Estimates, from a fitted model

# ML-estimated band-gap energy [electron volts]; ML-estimated volume modulus [GPa]; ML-estimated heat conductivity [W/(m K)]; ML-estimated average volume per atom [Å³/atom]; ML-estimated nanoindentation hardness [GPa]
ScAu3O6 is 1.99, 142, 7.4, 12.37, 7.8
La3TiO7 is 3.60, 120, 1.58, 14.91, 6.9
B3Cl3CrH9 is 3.72, 13.4, 1.95, 12.20, 1.48
HgZn6Se7 is 1.73, 62, 2.02, 23.4, 1.39
KSbP2S5.94Se0.06 is 2.77, 19.3, 0.98, 24.8, 1.45
YIn2S4 is 1.65, 66, 1.69, 22.8, 2.68
LuP0.75As0.25O4 is 7.00, 167, 6.5, 11.77, 7.6
RbSi2P3 is 1.68, 39.3, 6.0, 23.4, 5.5
Na2PdS0.4Se1.6O8 is 2.38, 28.4, 2.11, 14.75, 2.39
Sn0.99Cd0.01O2 is 3.81, 210, 74, 11.85, 11.8
SnO0.06Se0.94 is 0.86, 33.5, 1.17, 26.5, 0.77
ordered Sr0.25Ba0.75O is 4.20, 79, 1.56, 20.1, 3.77
K2ZnAs(SH)S3 is 3.01, 19.3, 0.87, 23.9, 1.24
Cd3SiTe5 is 1.65, 32.0, 0.94, 31.5, 1.81
VWO5 is 1.60, 35.0, 3.81, 13.59, 5.9
Na2Ti2P2O is 0.48, 63, 2.80, 17.03, 4.38